Output of a DFT surrogate for known or invented materials (not calculations).

With ML-r²SCAN+rVV10, we obtain for BaMgSe2 (R-3m) a m_e*[001] of 0.50 m0.
Calculations on MoNdO4 (Cmcm) with ML-r²SCAN+U yield a m_e*[001] of 3.0 m0.
Calculations on Sr8P5At (I-4) with ML-r²SCAN+rVV10 yield a m_e*[001] of 0.51 m0.
Calculations on As6Ba4O24Ra3Sn2 (R-3m) with ML-DFT-r2SCAN yield a m_e*[001] of 1.02 m0.
Calculations on As2LuNa3 (P-3m1) with ML-DFT-r2SCAN yield a m_e*[001] of 0.51 m0.
Calculations on N6O2SZr6 (P-3m1) with ML-DFT-r2SCAN yield a m_e*[001] of 1.83 m0.
Calculations on Ga3H12KSr (Pna2_1) with ML-DFT-r2SCAN yield a m_e*[001] of 1.14 m0.
Calculations on ScAg5S4 (Immm) with ML-DFT-r2SCAN yield a m_e*[001] of 0.230 m0.